F-43m BAs(110) on I4/mmm Sr4P2O(101) | ML-r²SCAN+rVV10 with HSE06 band edges | valence offset (film less substrate): -0.1 eV
triclinic Mg8Ga8AsO8N7 in P1 | ML-DFT (r2SCAN) | electronic permittivity by r2SCAN: 4.4
Y2Hf3Cu10Rh3 in P4/n | ML-DFT (r2SCAN) | resistivity at 300 K: 35 μΩ cm
hexagonal HgTaS2 in P63/mmc | ML-DFT (r2SCAN) | resistivity at 300 K: 53 μΩ cm
amorphous S61Si23As13Sb3 | ML-r²SCAN+D3 (remark: a learned potential made the glass) | formation energy: -0.4 eV/atom
YxBi1−xScO3 (x = 0.5)/BaxPb1−xSnO3 (x = 0.5) interface on Sr0.5Ca0.5Zr0.5Ti0.5O3(001) | an ML model of a dielectric-dependent hybrid + SOC (remark: this method failed a lab check) | electron barrier from the first layer into the second: -1.9 eV
monoclinic SrHfCo3MoO8 in C2 | ML-r²SCAN+U | mean electron effective mass: 5 electron masses
amorphous HfO2-doped ZrO2 (3 mol% HfO2) | ML-r²SCAN+rVV10 (remark: a learned potential made the glass) | formation energy: -3.7 eV/atom
RuAl(111)/Ba3As2O8(0001) junction, coincidence cell 2 | ML-r²SCAN+rVV10 (remark: this method failed a lab check) | work of separation: 0.9 J/m²
PbTi0.25Ge0.75O3/Na0.5Ag0.5TaO3 on NaNbO3(001) | an ML model of a dielectric-dependent hybrid + SOC (remark: this method failed a lab check) | hole barrier from the first layer into the second: 0.4 eV
orthorhombic RbBeCrS3 in Cmcm, Be and Cr on each other's sites, charge: 0 | ML-DFT (r2SCAN) | energy to exchange two nearby atoms: 2.0 eV
monoclinic AgVP2Se6 in P2/c | ML-r²SCAN+rVV10 | shear modulus: 14 GPa
C2/m CuAl(001) on F-43m InP(110), fit 3 | ML-r²SCAN+rVV10 with HSE06 band edges (remark: this method failed a lab check) | electron barrier: 0.4 eV
P4/nmm SnO(001) on R-3 BaSnF6(10-10) | ML-r²SCAN+rVV10 with HSE06 band edges | valence offset (film less substrate): 6.7 eV
triclinic MgTiO2 in P-1 | ML-hybrid DFT (HSE06) | formation energy: -2.7 eV per atom
Sn(100) on ZrO2(001) (baddeleyite structure) | ML-r²SCAN+rVV10 (remark: this method failed a lab check) | work of separation: 0.6 J/m²
1L-BiOI on an Ag(111) electrode | ML-r²SCAN+rVV10 | unrelaxed work of separation: 0.5 J/m²
triclinic Lu2Hf2O5S2 in P-1 | ML-DFT (r2SCAN) | mean electron effective mass: 1.0 electron masses
rhombohedral ZnZrN2 in R-3m, (22-43) surface | ML-DFT (r2SCAN) | ionization potential: 4.5 eV
hexagonal TmNi3Ga2 in P6/mmm | ML-DFT (r2SCAN) (remark: 4f levels left out) | predicted band gap: 0.0 eV
amorphous B71C29 at 2.599 g/cm³ | ML-r²SCAN+rVV10 (remark: a learned potential made the glass) | Young's modulus: 417 GPa
amorphous Ni67Ta29P4 | ML-DFT (r2SCAN) (remark: a learned potential made the glass) | density: 12.2 g/cm³
amorphous Co51Al29Ba20 oxide | ML-r²SCAN with HSE06's shift (remark: a learned potential made the glass; this method failed a lab check) | predicted Tauc gap: 4.1 eV
orthorhombic ScV2Co5B2 in Cmmm | ML-DFT (r2SCAN) | predicted band gap: 0.0 eV